A fitted model's guesses (not simulated directly):

ML PdSe$_{2}$/Td-WTe$_{2}$
functional: ML-r²SCAN+rVV10
unrelaxed work of separation W$_{sep}$: 0.28 J m⁻²